Q: What does ML-r2SCAN with hybrid band edges give for a-La0.9Mg0.1S1.45 on 4H-SiC (remark: a learned potential made the glass; this method failed a lab check)?
A: The electron barrier is -0.02 eV.

Task: estimate the ML-r2SCAN with hybrid band edges result for a-Ho0.8Ba0.2O1.4 on GaSb (remark: a learned potential made the glass; this method failed a lab check; 4f levels left out).
Answer: electron barrier 1.95 eV

Q: What does ML-r2SCAN with hybrid band edges give for a-B0.8Nd0.2O1.5 on monolayer WSe2 (remark: a learned potential made the glass; this method failed a lab check; 4f levels left out)?
A: The electron barrier is 2.47 eV.

Task: estimate the ML-r2SCAN with hybrid band edges result for amorphous Ga0.8Er0.2O1.5 on GaN (remark: a learned potential made the glass; this method failed a lab check; 4f levels left out).
Answer: electron barrier 0.61 eV

Task: estimate the ML-r2SCAN with hybrid band edges result for amorphous Ta2O5 on InGaP2 (remark: a learned potential made the glass; this method failed a lab check).
Answer: electron barrier 1.17 eV

Q: What does ML-r2SCAN with hybrid band edges give for amorphous Sc0.5Zr0.5O1.5N0.17 on monolayer MoTe2 (remark: a learned potential made the glass; this method failed a lab check)?
A: The electron barrier is 1.70 eV.

Task: estimate the ML-r2SCAN with hybrid band edges result for a-Ta0.7La0.3O2.2 on SiGe (remark: a learned potential made the glass; this method failed a lab check).
Answer: electron barrier 1.48 eV

Q: What does ML-r2SCAN with hybrid band edges give for a-In0.8Ga0.2O1.5 on GaN (remark: a learned potential made the glass; this method failed a lab check)?
A: The electron barrier is -1.42 eV.

Q: What does ML-r2SCAN with hybrid band edges give for a-Si0.5P0.5O1.27N0.32 on GaN (remark: a learned potential made the glass; this method failed a lab check)?
A: The electron barrier is 4.12 eV.

Q: What does ML-r2SCAN with hybrid band edges give for a-In0.5Y0.5O1.29N0.14 on monolayer MoS2 (remark: a learned potential made the glass; this method failed a lab check)?
A: The electron barrier is 1.22 eV.

Task: estimate the ML-r2SCAN with hybrid band edges result for a-Y0.8Mg0.2O1.4 on monolayer MoS2 (remark: a learned potential made the glass; this method failed a lab check).
Answer: electron barrier 3.44 eV

Task: estimate the ML-r2SCAN with hybrid band edges result for a-Nb0.8Hf0.2O2.4 on monolayer WSe2 (remark: a learned potential made the glass; this method failed a lab check).
Answer: electron barrier -0.29 eV

Q: What does ML-r2SCAN with hybrid band edges give for a-Sm0.8Ti0.2O1.6 on 4H-SiC (remark: a learned potential made the glass; this method failed a lab check; 4f levels left out)?
A: The electron barrier is -0.01 eV.

Task: estimate the ML-r2SCAN with hybrid band edges result for a-Sr0.8Zr0.2O1.2 on 4H-SiC (remark: a learned potential made the glass; this method failed a lab check).
Answer: electron barrier -0.40 eV

Q: What does ML-r2SCAN with hybrid band edges give for a-GeO2 on SiGe3 (remark: a learned potential made the glass; this method failed a lab check)?
A: The electron barrier is 1.12 eV.

Task: estimate the ML-r2SCAN with hybrid band edges result for a-Al0.6La0.4O1.5 on GaAs (remark: a learned potential made the glass; this method failed a lab check).
Answer: electron barrier 2.25 eV

Q: What does ML-r2SCAN with hybrid band edges give for a-Hf0.9Ti0.1O2 on 3C-SiC (remark: a learned potential made the glass; this method failed a lab check)?
A: The electron barrier is 1.99 eV.

Q: What does ML-r2SCAN with hybrid band edges give for a-Y0.6Hf0.4O1.7 on monolayer WS2 (remark: a learned potential made the glass; this method failed a lab check)?
A: The electron barrier is 2.86 eV.

Q: What does ML-r2SCAN with hybrid band edges give for a-Mg0.6Hf0.4O0.85N0.37 on 4H-SiC (remark: a learned potential made the glass; this method failed a lab check)?
A: The electron barrier is 0.01 eV.

Task: estimate the ML-r2SCAN with hybrid band edges result for a-Nb0.8Ca0.2O2.2 on 4H-SiC (remark: a learned potential made the glass; this method failed a lab check).
Answer: electron barrier -0.21 eV

Task: estimate the ML-r2SCAN with hybrid band edges result for a-Mg0.7Sr0.3O on 4H-SiC (remark: a learned potential made the glass; this method failed a lab check).
Answer: electron barrier -0.21 eV

Q: What does ML-r2SCAN with hybrid band edges give for amorphous Si0.8Sm0.2N1.27 on 4H-SiC (remark: a learned potential made the glass; this method failed a lab check; 4f levels left out)?
A: The electron barrier is 0.98 eV.

Task: estimate the ML-r2SCAN with hybrid band edges result for a-Be0.5Si0.5O1.09N0.27 on SiGe3 (remark: a learned potential made the glass; this method failed a lab check).
Answer: electron barrier 3.47 eV

Q: What does ML-r2SCAN with hybrid band edges give for a-Hf0.8Si0.2Se2 on 4H-SiC (remark: a learned potential made the glass; this method failed a lab check)?
A: The electron barrier is 0.52 eV.

Q: What does ML-r2SCAN with hybrid band edges give for a-Hf0.6Ca0.4O1.6 on 4H-SiC (remark: a learned potential made the glass; this method failed a lab check)?
A: The electron barrier is 0.50 eV.

Q: What does ML-r2SCAN with hybrid band edges give for a-AlO1.09N0.27 on 3C-SiC (remark: a learned potential made the glass; this method failed a lab check)?
A: The electron barrier is 2.20 eV.

Task: estimate the ML-r2SCAN with hybrid band edges result for amorphous Zr0.8B0.2O1.63N0.18 on 4H-SiC (remark: a learned potential made the glass; this method failed a lab check).
Answer: electron barrier 0.29 eV

Task: estimate the ML-r2SCAN with hybrid band edges result for a-Dy0.7B0.3O1.5 on GaN (remark: a learned potential made the glass; this method failed a lab check; 4f levels left out).
Answer: electron barrier 2.12 eV

Q: What does ML-r2SCAN with hybrid band edges give for amorphous Ga0.6Sc0.4O1.5 on AlGaAs2 (remark: a learned potential made the glass; this method failed a lab check)?
A: The electron barrier is 0.16 eV.

Q: What does ML-r2SCAN with hybrid band edges give for a-Ta0.8Ti0.2O2.4 on SiGe (remark: a learned potential made the glass; this method failed a lab check)?
A: The electron barrier is 0.83 eV.

Task: estimate the ML-r2SCAN with hybrid band edges result for a-Al0.6Ta0.4O1.38N0.35 on Ge (remark: a learned potential made the glass; this method failed a lab check).
Answer: electron barrier 1.79 eV

Task: estimate the ML-r2SCAN with hybrid band edges result for a-TaInO4 on monolayer MoS2 (remark: a learned potential made the glass; this method failed a lab check).
Answer: electron barrier 0.68 eV